These calculated values have been blurred a little, so none is exact

Task: estimate the approximate HSE06 result for Sr on Hf's site next to Zr on Hf's site in baddeleyite-type HfO2.
Answer: pair binding energy at total charge -2 0.49 eV

Q: What does approximate HSE06 give for a complex of Cd replacing a Ga atom and Li substituting for Ga in wurtzite GaN (remark: the host may rearrange around Cd_Ga–Li_Ga(+1))?
A: The complex binding energy, Cd_Ga(0) + Li_Ga(+1) → Cd_Ga–Li_Ga(+1) is 1.42 eV.